Estimates for ideal, clean interfaces

According to surrogate r2SCAN+rVV10, a film of Cd (0001) on MoB (112) (remark: this method has passed no lab check, and failed one on pairs that react) has an interfacial work of separation of 1.9 J/m^2.